{"formula": "Ga2AsSb(110)/GdSi interface", "xc": "ML-DFT-r2SCAN", "interface energy [J/m2]": -0.22}
{"formula": "InP(110)/ScIn3 interface", "xc": "ML-DFT-r2SCAN", "interface energy [J/m2]": 0.31}
{"formula": "CdZnTe2(001)/WSi2 interface", "xc": "ML-DFT-r2SCAN", "interface energy [J/m2]": 2.09}
{"formula": "c-BN(001)/Cr3Ge interface", "xc": "ML-DFT-r2SCAN", "interface energy [J/m2]": 4.40}
{"formula": "CdZnTe2(110)/HfRh interface", "xc": "ML-DFT-r2SCAN", "interface energy [J/m2]": 0.45}
{"formula": "MgAg on GaN(000-1)", "xc": "ML-DFT-r2SCAN", "interface energy [J/m2]": 1.21}
{"formula": "InAlAs2(001)/Hf5Si3 interface", "xc": "ML-DFT-r2SCAN", "interface energy [J/m2]": 0.33}
{"formula": "ZnO(000-1)/V interface", "xc": "ML-DFT-r2SCAN", "interface energy [J/m2]": -2.80}
{"formula": "TaGe2 on α-Ga2O3(0001)", "xc": "ML-DFT-r2SCAN", "interface energy [J/m2]": 1.03}
{"formula": "ZnO(000-1)/MoSi2 interface", "xc": "ML-DFT-r2SCAN", "interface energy [J/m2]": -0.36}
{"formula": "Si(110)/ZrNi interface, with interfacial Ti", "xc": "ML-DFT-r2SCAN", "interface energy [J/m2]": -0.34}
{"formula": "Cr3Ga on GaSb(001)", "xc": "ML-DFT-r2SCAN", "interface energy [J/m2]": 1.65}